SrGe2O5 (Pbam); ML-HSE06; electronic dipole polarizability: 10.0 Å³ per formula unit
Ti21Ta2Hf7Ho28N3 (Pm-3m), (211) slab; ML-r²SCAN; isotropic surface stress f (tensile positive): 0.90 N/m
Sb2O5 (C2/c); ML-r2SCAN shifted to the HSE06 gap; Abbe's number: 21.2
Cu2Nb2O7 (C2/m); ML-r2SCAN+U; predicted rate of change of the minimum vertical gap with the natural logarithm of volume: 1.02 eV
Sn4Zn3Co3 (Im-3m); ML-r²SCAN; solar absorptance αs (opaque): 45.0 %
AuY5Si3 (P63/mcm); ML-r²SCAN; visible light transmittance of a 10 nm film: 28.7 %
Pd5Ag8Cu5In3 (P-6m2); ML-r²SCAN; Debye temperature: 248 K
FeCu2GeS4 (Pmn21), absolute temperature 300 K; ML-r²SCAN; phonon thermal conductivity (κph): 8.0 W/(m·K)
MgNa4As2 (R-3m); ML-r2SCAN+rVV10 shifted to the HSE06 gap; long-wavelength refractive index: 2.53
TiSc2C2 (C2/c); ML-r²SCAN; product of resistivity and electron mean free path along the least favourable axis: 34.1 ×10⁻¹⁶ Ω m²
Ir2La5Ge5 (C2/m); ML-r²SCAN; Fermi velocity vF (rms): 3.05 ×10⁵ m/s
YMnRhSi2 (C2/m); ML-r²SCAN; density of states at the Fermi level: 0.367 per eV per atom